Properties predicted by machine learning for possibly hypothetical materials (not calculations):

Crystal  Symmetry  Method  Estimated band gap [eV]
Ti2PdRb2S4  R3, No. 146  ML-r2SCAN+rVV10  0.43
UFr2Br6  P2_1/c, No. 14  ML-r2SCAN+U  1.81
O3Au4  Immm, No. 71  ML-r²SCAN  0.00
Cu2MgGeSe4  I-42m  ML-r²SCAN  0.48
Mg4ZnIn3  P4/mmm  ML-r²SCAN  0.00
SnCu3BiS4  P2, No. 3  ML-r2SCAN+rVV10  0.38
La3AsS6  Cmc2_1, No. 36  ML-r²SCAN  2.05
NiScSi2  Cmcm, No. 63  ML-r²SCAN  0.00
Ga2Sc6GeSe5O3  P3m1, No. 156  ML-r2SCAN+rVV10  0.00
Sc4As2Se3  Immm, No. 71  ML-r²SCAN  0.00
PtPd2La3Ge3  P-62m, No. 189  ML-r²SCAN  0.00
MgSiHf2  Fd-3m  ML-r²SCAN  0.00